Neural-network predictions for possibly hypothetical materials (not first-principles results):

## a-Ga26Ge39As29Te6 (at.%)
ML-r2SCAN+D3 results
remark: a learned potential made the glass
estimated gap without tail states: 1.43 eV